Estimated by a model fitted to DFT

| Formula | System | Method | Result |
|---|---|---|---|
| rutile SnO2 | P_O-Li_i pair | ML-HSE06 | energy gain upon P_O(+5) + Li_i(+1) → P_O–Li_i(+6) -1.34 eV |
| germanium | Ag_Ge-B_Ge complex | surrogate HSE06 | neutral binding energy 0.25 eV |